Machine-learning estimates, not calculations

crystal	functional	remark	work of separation [J/m²]
cubic CaF2 (110)/monoclinic MgV2O6 (10-1) interface	ML-r²SCAN+rVV10	-	0.7
tetragonal Mo3B2 (110)/cubic TbAs (100) interface	ML-r²SCAN+rVV10	-	2.7
rhombohedral Bi (0001)/orthorhombic Na2PtO2 (011) interface	ML-r²SCAN+rVV10	this method failed a lab check: work of separation	0.4
Tl(0001) on ZrN(001) (rock salt structure)	ML-r²SCAN+rVV10	this method has passed no lab check, and failed one on pairs that react	1.2
hexagonal Ti (0001)/hexagonal CdSe (0001)A interface	ML-r²SCAN+rVV10	this method failed a lab check: work of separation	2.3
hexagonal NbSi2 (10-11)/tetragonal TeO2 (100) interface	ML-r²SCAN+rVV10	this method failed a lab check: work of separation	2.1
P-6m2 ZrTe(10-10) on F-43m GaP(100)	ML-r²SCAN+rVV10	this method failed a lab check: work of separation	0.7
cubic LaMg3 (111)/trigonal TiS2 (0001) interface	ML-r²SCAN+rVV10	this method failed a lab check: work of separation	2.1
Nb (110) on top of berlinite-type GaPO4 (01−12)	ML-r²SCAN+rVV10	this method failed a lab check: a work of adhesion's change between two substrates	2.3
tetragonal TiAlN2 (001) [rock salt (100)]/orthorhombic Pd3S (110) interface	ML-r²SCAN+rVV10	-	2.6
rhombohedral As (0001)/hexagonal TaS2 (0001) interface	ML-r²SCAN+rVV10	-	0.4
I4/mmm BaO2(001) on Cmcm InPO4(011)	ML-r²SCAN+rVV10	-	0.6
Pm-3m Sc3InN(100) on Fm-3m YSb(100)	ML-r²SCAN+rVV10	-	2.4
orthorhombic Ti2Se (100)/tetragonal Nb4O5 (100) interface	ML-r²SCAN+rVV10	-	3.8
hexagonal TaGe2 (10-10)/cubic Ta (100) interface	ML-r²SCAN+rVV10	-	4.1
rhombohedral Y2C (0001)/rhombohedral RbHoO2 (0001) interface	ML-r²SCAN+rVV10	this method failed a lab check: work of separation	0.2
Cr(110) on HfSi2(111) (C49 structure)	ML-r²SCAN+rVV10	this method has passed no lab check, and failed one on pairs that react	4.2
hexagonal Zr (0001)/hexagonal CdS (10-10) interface	ML-r²SCAN+rVV10	this method failed a lab check: work of separation	2.3
trigonal Co2AlSi2 (0001)/trigonal Sb2Te (0001) interface	ML-r²SCAN+rVV10	-	0.7
cubic ScNi2 (100)/tetragonal Nb3B2 (110) interface	ML-r²SCAN+rVV10	-	4.3
orthorhombic Bi2SiO5 (100)/orthorhombic Ta3N5 (110) interface	ML-r²SCAN+rVV10	-	1.7
orthorhombic Pd7Se4 (010)/tetragonal InGaAs2 (100) [zincblende (110)] interface	ML-r²SCAN+rVV10	this method failed a lab check: work of separation	1.5
tetragonal SrO2 (001)/cubic ZnAl2S4 (100) interface	ML-r²SCAN+rVV10	-	0.3
R-3m Sb(0001) on Im-3m K(100)	ML-r²SCAN+rVV10	-	0.6